Q: What does ML-DFT (r2SCAN) give for LiPO3 in Amm2?
A: The hole density of states mass is 5 m_e.